Estimates, from a fitted model

Columns: ML-estimated band gap E_g [electronvolts]; ML-estimated room-temperature thermal conductivity [W/(m K)]; ML-estimated melting temperature [kelvin]
Na2Tl2SeS3 | 1.9, 0.66, 824
Ag2Ga2SiS6 | 3.1, 0.63, 1139
Pd2HgI4 (I-42m) | 1.7, 0.54, 612
Bi2Eu8O15 | 2.8, 2.76, 2063
Tl2SI6 | 1.7, 0.51, 585
La0.9Gd0.1O2 | 4.2, 2.89, 2232
Be4SeO7 | 4.8, 9.0, 1471
K1.25Bi7.25Pb2.9Sr0.6Se15 | 0.51, 0.59, 1079
Cr7Li6Ba2O20 | 1.2, 2.12, 1343
K3Sc7Se12 | 1.6, 2.18, 1589
CuAlTeSe | 2.3, 2.98, 1307
Mg2PCl | 2.8, 3.68, 1441
PrAgTeO | 2.1, 1.53, 1622
Al2Si3S3 | 2.0, 13.6, 1397
Al0.6In0.4N | 3.2, 22.0, 2120
Ba6In2SiSe11 | 2.3, 0.57, 1452
H7B3C2O | 6.5, 4.56, 386
KBaB5O8.3S0.7 | 4.5, 2.64, 1091
Ag2CaGeS4 | 1.9, 0.63, 1147
BaCu0.97Mn0.03SF | 3.0, 1.49, 1402
Dy0.88Gd0.12VO4 | 3.7, 7.0, 2011
NaCs2IBr2 | 5.7, 0.455, 809
Zn6Cu2Ba3C2N10 | 2.2, 1.96, 1284
SnZnNa2S4 | 2.6, 1.94, 1094